Surrogate-model predictions

crystal; method; remark; work of separation W_sep [J/m^2]
orthorhombic Sc2Te3(001) grown on cubic CaS(100); ML-estimated r2SCAN+rVV10; -; 0.43
orthorhombic SiSe2(010) grown on cubic CdSe(110); ML-estimated r2SCAN+rVV10; -; 0.21
cubic NaCl(110) grown on cubic GaAs(100); ML-estimated r2SCAN+rVV10; -; 0.5
CaF2(111) (fluorite type)/Sc(0001) interface; ML-estimated r2SCAN+rVV10; this method failed a lab check: a work of adhesion's change between two substrates; 0.75
orthorhombic Ca3AsN(100) grown on monoclinic ZrSe3(001); ML-estimated r2SCAN+rVV10; -; 0.97
hexagonal MoS2(0001) grown on tetragonal AgTcO4(001); ML-estimated r2SCAN+rVV10; -; 0.32
tetragonal NbGa3(101) grown on rhombohedral Fe2O3(01-12); ML-estimated r2SCAN+rVV10; this method failed a lab check: work of separation; 1.49
tetragonal ZrS(001) grown on hexagonal Ti3Al(10-10); ML-estimated r2SCAN+rVV10; -; 2.33
orthorhombic ZrPtGe(100) grown on rhombohedral MoB2(10-14); ML-estimated r2SCAN+rVV10; -; 3.41
Ta2O5(111) (B-type pentoxide type)/Pb(111) interface; ML-estimated r2SCAN+rVV10; this method failed a lab check: a work of adhesion's change between two substrates; 0.41
cubic MgPd(110) grown on rhombohedral Cr2O3(0001); ML-estimated r2SCAN+rVV10; this method failed a lab check: work of separation; 2.47
cubic Ge(110) grown on cubic KMgH3(110); ML-estimated r2SCAN+rVV10; -; 1.35
Cmcm DyCl3(010) on Cmc21 Ag5SbS4(110); ML-estimated r2SCAN+rVV10; -; 0.17
Fm-3m CaO(100) on P21/c GeS2(001); ML-estimated r2SCAN+rVV10; -; 0.43
R-3m TlBiS2(10-14) on Pnma MoO3(100); ML-estimated r2SCAN+rVV10; -; 0.39
tetragonal NbRu(101) grown on hexagonal LiO(10-12); ML-estimated r2SCAN+rVV10; this method failed a lab check: work of separation; 7.08
tetragonal SrNb4O6(001) grown on tetragonal CaHI(001); ML-estimated r2SCAN+rVV10; this method failed a lab check: work of separation; 0.66
P63/mmc V2GaC(10-10) on Immm V3B4(110); ML-estimated r2SCAN+rVV10; -; 2.42
P63/mmc Hf(10-10) on P63mc CdBr2(0001); ML-estimated r2SCAN+rVV10; this method failed a lab check: work of separation; 0.73
Fm-3m Au(110) on P-3m1 HfTe2(0001); ML-estimated r2SCAN+rVV10; -; 0.89
cubic Cu3Au(111) grown on tetragonal CrO2(110); ML-estimated r2SCAN+rVV10; -; 1.46
R-3m BaGeF6(10-10) on Pa-3 MgTe2(100); ML-estimated r2SCAN+rVV10; -; 0.4
cubic ScPt3(111) grown on cubic SrHg(100); ML-estimated r2SCAN+rVV10; -; 2.53
tetragonal Ti5Te4(100) grown on hexagonal InGaO3(0001); ML-estimated r2SCAN+rVV10; this method failed a lab check: work of separation; 0.94